Estimated by a model fitted to DFT

wurtzite AlN, nearest-neighbor pair of selenium substituting for nitrogen and substitutional sulfur on the nitrogen sublattice / ML-estimated HSE06 (remark: shallow levels aren't counted) / ε(+2/+1) referenced to the valence band edge: 4.75 eV
rutile GeO2, vacancy of Ge next to interstitial Co / ML-HSE06 (remark: shallow levels aren't counted) / thermodynamic -1/-2 level above the valence band: 2.26 eV
bixbyite Sc2O3, Fe replacing a Sc atom paired with a K_Sc substitution / estimated HSE06 (remark: shallow levels aren't counted) / location of ε(-2/-3) above the valence band edge: 3.92 eV
In0.5Ga0.5As, with In and Ga in alternate (001) planes (the real alloy is mostly random), B_Ga-Ta_Ga complex / ML-predicted HSE06 (remark: shallow levels aren't counted) / +1/0 charge-state transition energy above the VBM: 0.59 eV
rock-salt MgO, Nb substituting for Mg and B substituting for Mg on neighbouring sites / estimated HSE06 (remark: shallow levels aren't counted) / position of the +3/+2 level above the VBM: 3.27 eV
wurtzite GaN (P63mc), S on N's site next to interstitial C / estimated HSE06 (remark: shallow levels aren't counted) / ε(+3/+2) − E_V: 0.67 eV
HfZrO4 (Pc), O interstitial and a single Be atom replacing Zr side by side, an ordered alloy / surrogate HSE06 (remark: shallow levels aren't counted) / +1/0 level, VBM-referenced: 0.95 eV
bulk 2H-MoS2, complex of Al on the Mo site and a N atom at an interstitial site / ML-estimated HSE06 (remark: shallow levels aren't counted) / transition level above valence band (0/-1): 0.2 eV
α-quartz SiO2, Be substituting for Si as a nearest neighbour of the Li_i defect / ML-HSE06 (remark: shallow levels aren't counted) / 0/-1 ionization level above the VBM: 1.76 eV
4H-SiC (P63mc), complex of boron replacing a silicon atom and potassium in place of one silicon atom / ML-HSE06 (remark: shallow levels aren't counted) / transition level above valence band (+1/0): 0.35 eV
bixbyite In2O3 (Ia-3), nearest-neighbour configuration of an extra Mn atom between lattice sites and the Mg_In substitutional defect / surrogate HSE06 (remark: shallow levels aren't counted) / energy of the +2/+1 transition above the valence band top: 1.87 eV
θ-Al2O3, Si-on-O substitution and interstitial C on neighbouring sites / estimated HSE06 (remark: shallow levels aren't counted) / transition level above valence band (+3/+2): 1.5 eV
bulk hexagonal BN, interstitial Fe immediately neighbouring substitutional P on the N site / estimated HSE06 (remark: shallow levels aren't counted) / thermodynamic charge transition level (+1/0) from the valence band: 3.16 eV
monoclinic HfO2 (P21/c), scandium replacing a hafnium atom next to selenium substituting for oxygen / ML-predicted HSE06 (remark: shallow levels aren't counted) / +5/+3 ionization level above the VBM: 0.99 eV
wurtzite ZnO, Si in place of one O atom beside a Mg_Zn substitution / ML-HSE06 (remark: shallow levels aren't counted) / +2/+1 level, VBM-referenced: 1.04 eV
zinc-blende AlAs (F-43m), Ba_Al-Hf_Al complex / ML-HSE06 (remark: shallow levels aren't counted) / E(+2/+1) − E_VBM: 0.21 eV
sinoite (Si2N2O), complex of a Ca_Si substitution and a Ca atom occupying a Si site / surrogate HSE06 (remark: shallow levels aren't counted) / E(-2/-3) − E_VBM: 3.22 eV
silicon, nearest-neighbor pair of Ga in place of one Si atom and B at a Si site / ML-predicted HSE06 (remark: shallow levels aren't counted) / ε(-1/-2) above the valence band maximum: 0.44 eV
fluorite CaF2, S occupying one F site adjacent to a single Si atom replacing Ca / surrogate HSE06 (remark: shallow levels aren't counted) / thermodynamic charge transition level (+5/+3) from the valence band: 1.98 eV
C-type Y2O3, vacancy on the O sublattice with the Ti_Y substitutional defect as its nearest neighbour / ML-HSE06 (remark: shallow levels aren't counted) / transition level above valence band (+3/+2): 3.09 eV
β-Si3N4, hydrogen atom at an interstitial site beside an yttrium atom occupying a silicon site / estimated HSE06 (remark: shallow levels aren't counted) / transition level above valence band (+1/0): 0.13 eV
InGaZnO4 (P2/m), W substituting for In beside a Fe_Zn substitution, an ordered alloy / ML-estimated HSE06 (remark: shallow levels aren't counted) / +3/+2 level relative to the VBM: 1.92 eV
zincblende SiGe (No. 216), pair made of substitutional beryllium on the silicon site and substitutional vanadium on the silicon site, chemically ordered alloy / estimated hybrid DFT (HSE06) (remark: shallow levels aren't counted) / transition level above valence band (-1/-2): 0.69 eV
zircon, ZrSiO4, Na at a site normally held by Si and the Mg_Si substitutional defect side by side / surrogate HSE06 (remark: shallow levels aren't counted) / E(0/-1) − E_VBM: 1.73 eV
litharge-type SnO, Zn_Sn substitution paired with substitutional zirconium on the tin sublattice / ML-predicted HSE06 (remark: shallow levels aren't counted) / transition level above valence band (0/-1): 0.39 eV
zinc-blende GaAs, B substituting for Ga paired with Ti in place of one Ga atom / ML-estimated HSE06 (remark: shallow levels aren't counted) / thermodynamic charge transition level (+1/0) from the valence band: 0.61 eV
germanium, Te on Ge's site next to a vacancy of Ge / ML-HSE06 (remark: shallow levels aren't counted) / thermodynamic charge transition level (0/-1) from the valence band: 0.23 eV
β-Ga2O3, complex of substitutional Li on the Ga sublattice and a C_i interstitial / ML-HSE06 (remark: shallow levels aren't counted) / +1/0 level relative to the VBM: 1.37 eV
rhombohedral LaAlO3 (R-3c), Li-on-La substitution adjacent to one Mo atom in place of a host Al atom / ML-estimated HSE06 (remark: shallow levels aren't counted) / transition level above valence band (0/-1): 3.28 eV
monoclinic ZrO2, Ti on the Zr sublattice and an extra Cu atom between lattice sites side by side / ML-predicted HSE06 (remark: shallow levels aren't counted) / ε(-1/-2) − E_V: 4.96 eV
rutile SnO2, 1NN complex of a single C atom replacing O with the F_i defect / ML-HSE06 (remark: shallow levels aren't counted) / +3/+1 level, VBM-referenced: 1.77 eV
zinc-blende ZnTe, nearest-neighbor pair of a vacant Zn site and a F_Te substitution / surrogate HSE06 (remark: shallow levels aren't counted) / +1/0 level relative to the VBM: 0.07 eV